Approximate values: calculated results with some random noise added.

For InAs/In0.3125Ga0.6875As0.1875Sb0.8125 on InAs(001), the electron barrier from the first layer into the second expected from approximate HSE06 + SOC is about 0.68 eV.
Result for the AlAs–AlAs1−xSbx (x = 0.3125) heterointerface on a (001) GaAs0.9375Sb0.0625 substrate, approximate HSE06 + SOC level, electron barrier from the first layer into the second: about -0.19 eV.
For Hg0.625Cd0.375Se/CdSe on CdSe(001), approximate HSE06 + SOC gives the hole barrier from the first layer into the second as 0.2 eV.
Result for Cl on O's site next to interstitial H in Cu2O (Pn-3m), approximate HSE level, transition level below conduction band (-1/-2): about 0.51 eV.
The table lists the approximate r²SCAN segregation energy (from the interior of GaAs) for Be_Al or Be_Ga at the AlAs/GaAs(001) interface (sheet concentration of 1.56×10¹⁴ atoms/cm²) as 0.08 eV.
Approximate r²SCAN predicts the energy relative to the main interface site (in place of Si, in the interior of Si0.5Ge0.5) for Pb in place of Ge or Si at the interface of Si0.5Ge0.5 on Si(111) (1.95×10¹⁴ per cm²) (remark: the alloy is an ordered stand-in) to be 0.1 eV.
Turning to P for Si in plane 2 (site 2, with 1 Zr and 4 Si as neighbours) at a contact of amorphous Zr0.50Si0.50 on Si, sample 2, the approximate r2SCAN (VASP, unrelaxed) shift of the electron barrier amounts to about -0.30 eV.
The approximate HSE value of the transition level below conduction band (-2/-4) for a vacant silicon site complexed with substitutional tin on the silicon site in low quartz (SiO2) (remark: Sn_Si–v_Si(-2) can rearrange into a lower defect; Sn_Si–v_Si(-2) may not be converged; Sn_Si–v_Si(-4) may not be converged; Sn_Si–v_Si can rearrange into a lower defect) is about 2.03 eV.
